Estimated by a model fitted to DFT

Calculations on an orthorhombic CoGe2 (110)/hexagonal TaB2 (10-11) junction with ML-predicted r2SCAN+rVV10 yield a work of separation of 2.77 J/m². With ML-predicted r2SCAN+rVV10, we obtain for a tetragonal MgSiAs2 (001)/cubic SrO (100) junction a work of separation of 0.49 J/m². Calculations on P-421c Pd4S(100) on Pm-3m YZn(110) with ML-predicted r2SCAN+rVV10 yield a work of separation of 4.04 J/m². Calculations on a hexagonal MoS2 (0001)/tetragonal InPS4 (100) junction with ML-predicted r2SCAN+rVV10 yield a work of separation of 0.19 J/m².